README: all listed values are machine-learned estimates of what the stated method would give and should not be cited as calculations or measurements. Some random noise has been added.

What does ML-r2SCAN+rVV10 give for the relaxed separation work of the Au (111)/NiGe (011) interface with nitrogen at 2.8 atoms per nm² (remark: this method has passed no lab check, and failed one on pairs that react)? 1.5 J/m².
The ML-DFT (r2SCAN) functional places the interfacial work of separation (both surfaces relaxed, impurity retained by the one that binds it more strongly) for NbB (010) covered first with carbon at 0.62 monolayer coverage and then with Al₃Sc (111) (remark: not checked against measurements) at about 2.6 J/m².
For V (110) on La₂SiO₅ (1̄01) with 4.1e14 atoms/cm² of hydrogen between them (remark: not checked against measurements), the ML-DFT (r2SCAN) work of adhesion (energy per area to part the interface into relaxed surfaces, leaving the impurity where the energy is lower) is 1.4 J/m².
We report the ML-DFT (r2SCAN) separation energy per unit area (after relaxation, impurity kept on the side that minimizes the energy) for baddeleyite-type HfO₂ (1̄11) covered first with carbon at an areal density of 11.5 nm^-2 and then with Pd (001) (remark: not checked against measurements) as 0.5 J/m².
Property: work of separation (relaxed separated slabs minus the joined interface, per unit area, with the impurity on its preferred side); system: NiAl (110) in contact with Ni₂B (112) across an interface containing chromium at 3/4 monolayer coverage (remark: this method has passed no lab check, and failed one on pairs that react); ML-r2SCAN+rVV10 value: 3.9 J/m².
Property: work of separation (relaxed, with the impurity staying on whichever surface gives the lower energy); system: the Ru (0001)/Ta₂C (011̄2) interface after the addition of 6.6 atoms/nm² of oxygen (remark: this method has passed no lab check, and failed one on pairs that react); ML-r2SCAN+rVV10 value: about 2.8 J/m².
According to ML-r2SCAN+rVV10, the relaxed work of adhesion for an interface holding an amount of oxygen equivalent to 0.35 ML between CuAu (101) and C49-type TiSi₂ (010) (remark: this method has passed no lab check, and failed one on pairs that react) equals 1.9 J/m².
The ML-r2SCAN+rVV10 functional places the impurity-modified work of separation for the Mo (110)/ZrN (110) boundary decorated with an amount of nitrogen equivalent to 1/4 ML (remark: this method has passed no lab check, and failed one on pairs that react) at 3.33 J/m².
[ML-r2SCAN+rVV10] The relaxed work of separation (cost per unit area of detaching the film, with the impurity on the more favourable face) for the Ga (010)/corundum-type Al₂O₃ (011̄2) boundary decorated with 5.1 atoms of fluorine per square nanometre (remark: this method failed a lab check: a work of adhesion's change between two substrates) is about 1.5 J/m².
The short answer is that the ML-DFT (r2SCAN) relaxed adhesion energy (work per area to split the interface, minimized over which surface keeps the impurity) for a film of TiN (001) on Ti-terminated Ti₃AlC₂ (0001) with 13.3 chlorine atoms per square nanometre at the interface (remark: not checked against measurements) is about 0.4 J/m².
Method: ML-DFT (r2SCAN); property: interfacial work of separation (both surfaces relaxed, impurity retained by the one that binds it more strongly); structure: Ta (110) on Nb₂O₅ (111) with 1/3 ML of aluminum between them (remark: not checked against measurements); value: 2.0 J/m².
With ML-DFT (r2SCAN), the work of separation for the TiAl (101)-on-CaZrO₃ (001) interface carrying 9.8 atoms of carbon per square nanometre (remark: not checked against measurements) is 0.9 J/m².
The ML-r2SCAN+rVV10 functional places the relaxed work of separation (impurity left on the energetically preferred surface) for the NiAl (110)/WSi-terminated W₅Si₃ (110) boundary decorated with an amount of boron equivalent to 1/3 ML (remark: this method has passed no lab check, and failed one on pairs that react) at 3.48 J/m².
The relaxed work of separation for Mg (0001) on ZrC (001) with oxygen at a dose of 1.4e15 cm^-2 trapped beneath the film (remark: not checked against measurements), according to ML-DFT (r2SCAN), is 0.0 J/m².
Estimated relaxed work of adhesion for CaCO₃ (101̄4) covered first with 3.7e14 aluminum atoms per square centimetre and then with Rh (111) (remark: this method failed a lab check: a work of adhesion's change between two substrates) (ML-r2SCAN+rVV10): 0.86 J/m².
Our ML-DFT (r2SCAN) estimate of the interfacial work of separation (both surfaces relaxed, impurity retained by the one that binds it more strongly) for Re (0001)/La₂SiO₅ (1̄01) with an amount of carbon equivalent to 0.27 ML between film and substrate (remark: not checked against measurements) is 1.03 J/m².
Our ML-r2SCAN+rVV10 estimate of the relaxed interfacial work of separation for In (101) in contact with Ni₂Si (210) across an interface containing fluorine at a dose of 2.4e14 cm^-2 (remark: this method has passed no lab check, and failed one on pairs that react) is 1.6 J/m².
Question: For NiAl (110) in contact with N-terminated ε-TaN-type TaN (112̄1) across an interface containing 8.6 phosphorus atoms per square nanometre (remark: this method has passed no lab check, and failed one on pairs that react), what is the work of separation in ML-r2SCAN+rVV10? Answer: 2.42 J/m².
